{"formula": "H3 Hf1 Ni1", "sg": "Cmcm", "case": "(021) surface", "xc": "ML-r2SCAN", "DFT-r2SCAN adsorption energy of atomic hydrogen [eV]": -0.34}
{"formula": "In1 Nd1 O3", "sg": "P6₁", "xc": "ML-r2SCANh", "static k value": 13.9}
{"formula": "Al6 Pd1 Rh5", "sg": "Immm", "xc": "ML-r2SCAN", "bulk modulus [GPa]": 205}
{"formula": "C1 Sn2 Ti6", "sg": "P4/mmm", "xc": "ML-r2SCAN+rVV10", "elastic shear modulus [GPa]": 61}
{"formula": "amorphous Te16Sb5Se79", "xc": "ML-r2SCAN", "remark": "a learned potential made the glass", "static dielectric constant": 14.9}
{"formula": "O8 Rh3 Sc2", "sg": "C2/m", "case": "(101) surface", "xc": "ML-r2SCAN", "WF [eV]": 5.23}
{"formula": "Ba5 N6 Sc1 U1", "sg": "P2₁/c", "xc": "ML-r2SCANh", "electronic contribution to the dielectric constant": 6.44}
{"formula": "monolayer MoS2 on Hf(0001)", "xc": "ML-r2SCAN+rVV10", "unrelaxed work of adhesion [J m-2]": 3.23}
{"formula": "melt-quenched amorphous Hf₀.₇₁Ge₀.₂₉O₂", "xc": "ML-r2SCAN+rVV10", "remark": "a learned potential made the glass", "energy of formation [eV per atom]": -3.14}
{"formula": "B1 In4 Si1", "sg": "C2/m", "case": "(011̄) surface", "xc": "ML-r2SCAN", "WF [eV]": 4.03}
{"formula": "Ti-doped Mo at 600 K", "xc": "ML-r2SCAN", "free energy of grain boundary segregation [eV]": -0.10}
{"formula": "Ge(100)/BaSnO₃(110) heterointerface", "xc": "ML-r2SCAN+rVV10 with HSE06 band edges", "valence band offset (Ge relative to BaSnO₃) [eV]": 3.15}
{"formula": "LaNi8P2", "sg": "C2/m", "xc": "ML-r2SCAN", "elastic shear modulus [GPa]": 63}
{"formula": "Ga3 Mn1", "sg": "Pm3̄m", "case": "neutral missing gallium atom (v_Ga), in the gallium-rich limit", "xc": "ML-r2SCAN", "energy of formation [eV]": 0.28}
{"formula": "Lu7SbSe7", "sg": "F-43m", "case": "neutral Lu vacancy, Lu-rich", "xc": "ML-r2SCAN", "energy of formation [eV]": 0.06}
{"formula": "melt-quenched amorphous P₀.₈₂In₀.₁₈O₂.₃₂", "xc": "ML-r2SCAN", "remark": "a learned potential made the glass", "static dielectric constant": 5.96}
{"formula": "In3 La2 O10 V1", "sg": "Pccn", "xc": "ML-r2SCAN", "ΔH_f [eV per atom]": -2.60}
{"formula": "melt-quenched amorphous Ge₀.₈₆Ti₀.₁₄OxNy (N/(N+O) = 0.18)", "xc": "ML-r2SCAN", "remark": "a learned potential made the glass", "estimated energy gap including band tails [eV]": 2.56}
{"formula": "Ni3 S8", "sg": "R3̄", "case": "(101̄1) surface", "xc": "ML-RPBE", "energy of adsorption of CO (GGA-RPBE) [eV]": -0.34}
{"formula": "Ni₃P(110)/TiSi₂(010) [Fddd]", "xc": "ML-r2SCAN+rVV10", "remark": "this method failed a lab check", "work per unit area to separate the interface into two free surfaces [J m-2]": 3.10}
{"formula": "Au2 Mg3 Sc1", "sg": "Pmc2₁", "xc": "ML-r2SCAN", "elastic shear modulus [GPa]": 23.5}
{"formula": "VPd6Al", "sg": "P4/mmm", "xc": "ML-r2SCAN", "elastic shear modulus [GPa]": 73}
{"formula": "Fe1 P3 S10 Th1", "sg": "P1̄", "case": "neutral missing iron atom (v_Fe), in the iron-rich limit", "xc": "ML-r2SCAN+rVV10", "energy of formation [eV]": 1.82}
{"formula": "Nb6Si5", "sg": "P21/m", "xc": "ML-r2SCAN", "elastic shear modulus [GPa]": 106}
{"formula": "amorphous Al44Si40Hf16 oxynitride with 23% N", "xc": "ML-r2SCAN+rVV10", "remark": "a learned potential made the glass", "density [g/cm³]": 4.13}
{"formula": "As3 La1 S6", "sg": "P2₁/m", "case": "(001) surface", "xc": "ML-r2SCAN+rVV10", "IP [eV]": 5.86}
{"formula": "Mn1 Zn2", "sg": "I4₁/amd", "case": "(103) surface", "xc": "ML-RPBE", "E_ads(H) from RPBE [eV]": -0.12}
{"formula": "Co3 Fe3 O6 Rb2 Te6", "sg": "P6̄", "case": "(112̄0) surface", "xc": "ML-RPBE", "E_ads(Cl) from RPBE [eV]": -0.69}
{"formula": "C₃₈H₃₂F₂N₂Si₂", "sg": "P1̄", "case": "(012̄) surface, from the bulk band edges", "xc": "ML-HSE06", "IP [eV]": 5.94}
{"formula": "a-Ge₁₁Ni₈₁Zr₈", "xc": "ML-r2SCAN", "remark": "a learned potential made the glass", "density [g/cm³]": 8.74}
{"formula": "B3 Be1 Ta4", "sg": "Pmm2", "case": "(010) surface", "xc": "ML-r2SCAN", "WF [eV]": 4.31}
{"formula": "Ba1 F6 Mn1", "sg": "P1̄", "xc": "ML-r2SCAN+U", "bulk modulus [GPa]": 48.1}